{"compound": "3C-SiC (100) covered by Y", "method": "ML-r2SCAN with HSE06 band edges", "remark": "this method failed a lab check", "n-type Schottky barrier [eV]": 0.42}
{"compound": "NiSb2 on Ga2AsP(110)", "method": "ML-r2SCAN with HSE06 band edges", "remark": "this method failed a lab check", "n-type Schottky barrier [eV]": 1.19}
{"compound": "MgAu on ZnO(0001)", "method": "ML-r2SCAN with HSE06 band edges", "remark": "this method failed a lab check", "n-type Schottky barrier [eV]": -0.36}
{"compound": "O-terminated diamond (100) covered by PtGe", "method": "ML-r2SCAN with HSE06 band edges", "remark": "this method failed a lab check", "n-type Schottky barrier [eV]": 3.10}